| Compound | Symmetry | Case | Theory | Remark | Acceptor level (-/0) above E_v [eV] |
|---|---|---|---|---|---|
| AsF3 (arsenic(III) fluoride) | R-3c, no. 167 | As_i center | ML-DFT-HSE06 | further charges may be stable | 3.44 |
| Li2TaNbO6 | R3 | interstitial H | ML-DFT-HSE06 | further charges may be stable | 4.64 |
| YB3O6 | Ibam | Mg on Y's site | ML-r²SCAN with HSE06 band edges | further charges may be stable | 1.40 |
| Cs2LiBH6 | R-3m, no. 166 | V_Cs center | ML-r²SCAN with HSE06 band edges | further charges may be stable | 1.36 |
| sinoite (disilicon dinitride oxide) | - | N_Si center | ML-DFT-HSE06 | further charges may be stable | 3.10 |
| Ba2YBTe5 | Cmc21, no. 36 | Ba_Y center | ML-r²SCAN+rVV10 with HSE06 band edges | further charges may be stable | 0.15 |
| ilmenite-type calcium tin oxide | - | Li_Ca center | ML-r²SCAN with HSE06 band edges | further charges may be stable | 1.25 |
| ZrO2 (zirconium oxide) | Pbca, no. 61 | Pd_Zr center | ML-DFT-HSE06 | further charges may be stable | 1.94 |
| Cd2GeSiAs4 | I-4, no. 82 | Se_As center | ML-DD-RSH-CAM | further charges may be stable | 1.15 |
| YCuOSe | P4/nmm, no. 129 | N_O center | ML-r²SCAN with HSE06 band edges | further charges may be stable | 0.00 |
| Ag3NbS4 | P-43m, no. 215 | Cl_S center | ML-DFT-HSE06 | further charges may be stable | 2.07 |
| AgMg2InSe4 | I-42m, no. 121 | V_In center | ML-r²SCAN+rVV10 with HSE06 band edges | further charges may be stable | 1.14 |